Machine-learning estimates, not calculations

We ran ML-estimated HSE06 on substitutional B on the Mo sublattice paired with Na on the Mo site in bulk 2H-MoS2 (remark: shallow levels aren't counted) and found that its transition level below conduction band (-3/-4) is 0.02 eV.
When the Ca_Ga-K_Ga pair in beta-Ga2O3 (C2/m) is calculated with surrogate HSE06 (remark: shallow levels aren't counted), the transition level below conduction band (-1/-2) is 2.22 eV.
When the Cd_Hf-F_i complex in ferroelectric orthorhombic HfO2 is calculated with estimated HSE06 (remark: shallow levels aren't counted), the +1/0 transition level relative to the CBM (downward) is 5.49 eV.
We ran estimated HSE06 on S in place of one O atom next to a Si_In substitution in cubic In2O3 (remark: shallow levels aren't counted) and found that its ε(+7/+5) measured down from the conduction band edge is 2.17 eV.
When Sb substituting for Ce beside P substituting for O in fluorite CeO2 is calculated with ML-predicted HSE06 (remark: shallow levels aren't counted), the E_C − ε(+8/+6) is 2.61 eV.
When Sb on Sn's site next to Y on Sn's site in rutile SnO2 is calculated with estimated HSE06 (remark: shallow levels aren't counted), the +1/0 level below the conduction band minimum is 2.43 eV.
When Cu on Al's site next to P on Al's site in θ-Al2O3 (C2/m) is calculated with estimated HSE06 (remark: shallow levels aren't counted), the -2/-4 transition level relative to the CBM (downward) is 0.07 eV.
We ran estimated HSE06 on a vacancy left by a missing Hf atom directly beside a single Hf vacancy in Hf0.5Zr0.5O2 in hafnia's polar orthorhombic form, with Hf and Zr in alternate (001) planes (remark: shallow levels aren't counted) and found that its -1/-2 transition level relative to the CBM (downward) is 3.98 eV.
We ran ML-predicted HSE06 on a Mg vacancy next to a V_Mg vacancy in rock-salt MgO (remark: shallow levels aren't counted) and found that its E_C − ε(0/-1) is 5.53 eV.
We ran surrogate HSE06 on a complex of Ge on the C sublattice and Re at a site normally held by C at nearest-neighbour separation in diamond (remark: shallow levels aren't counted) and found that its CBM-referenced depth of ε(+3/+2) is 4.13 eV.
We ran ML-HSE06 on the H interstitial and a single I atom replacing O on neighbouring sites in α-quartz SiO2 (P3221) (remark: shallow levels aren't counted) and found that its energy of the 0/-1 transition below the conduction band bottom is 0.08 eV.
We ran surrogate HSE06 on the nearest-neighbour configuration of the Cr interstitial and Sn occupying one Ga site in zinc-blende GaAs (remark: shallow levels aren't counted) and found that its CBM-referenced depth of ε(+2/+1) is 0.74 eV.
When an interstitial Mn atom next to Re at a site normally held by Zn in ZnTe (F-43m) is calculated with ML-estimated HSE06 (remark: shallow levels aren't counted), the +2/+1 transition level relative to the CBM (downward) is 1.58 eV.
We ran ML-HSE06 on a Co interstitial beside Ta on the Al site in wurtzite AlN (remark: shallow levels aren't counted) and found that its E_C − ε(-1/-2) is 0.03 eV.
When a complex of an extra, interstitial Cl atom and a F interstitial in zinc-blende InP is calculated with surrogate HSE06 (remark: shallow levels aren't counted), the energy of the 0/-2 transition below the conduction band bottom is 0.13 eV.
When Cd on Ti's site next to Mg on Sr's site in tetragonal SrTiO3 is calculated with surrogate HSE06 (remark: shallow levels aren't counted), the CBM-referenced depth of ε(+1/0) is 2.93 eV.
We ran estimated HSE06 on one O atom in place of a host N atom as a nearest neighbour of an interstitial Cu atom in c-BN (remark: shallow levels aren't counted) and found that its charge transition level (+3/+2) below the conduction band minimum is 5.63 eV.
When the Al_Ti-Re_Ti pair in rutile TiO2 is calculated with ML-HSE06 (remark: shallow levels aren't counted), the E_C − ε(+3/+2) is 3.21 eV.
We ran ML-predicted HSE06 on C at an O site paired with a Sn_La substitution in hexagonal La2O3 (remark: shallow levels aren't counted) and found that its +5/+3 level below the conduction band minimum is 2.7 eV.
We ran surrogate HSE06 on a beryllium atom at an interstitial site beside boron in place of one germanium atom in quartz-type GeO2 (remark: shallow levels aren't counted) and found that its +1/-1 level below the conduction band minimum is 0.08 eV.
We ran ML-estimated HSE06 on As on the Si sublattice and an interstitial Cu atom on neighbouring sites in diamond cubic Si (Fd-3m) (remark: shallow levels aren't counted) and found that its +2/+1 level below the conduction band minimum is 0.57 eV.
We ran ML-HSE06 on the La_Y substitutional defect in the first coordination shell of the N_i defect in bixbyite Y2O3 (remark: shallow levels aren't counted) and found that its distance of the +1/0 level below the conduction band is 3.3 eV.
We ran ML-predicted HSE06 on Na at a site normally held by Zn directly beside Si at a site normally held by O in wurtzite ZnO (remark: shallow levels aren't counted) and found that its +3/+1 thermodynamic level below the CBM is 1.4 eV.
When the 1NN complex of the P-on-Sb substitution with the Ag_Ga substitutional defect in zinc-blende GaSb is calculated with ML-predicted HSE06 (remark: shallow levels aren't counted), the -1/-2 thermodynamic level below the CBM is 0.48 eV.
We ran ML-HSE06 on C at a site normally held by Se in the first coordination shell of F substituting for Se in zinc-blende ZnSe (remark: shallow levels aren't counted) and found that its charge transition level (+1/0) below the conduction band minimum is 2.11 eV.
When As on N's site next to Mg on Si's site in β-Si3N4 is calculated with ML-estimated HSE06 (remark: shallow levels aren't counted), the +3/+2 transition level relative to the CBM (downward) is 5.12 eV.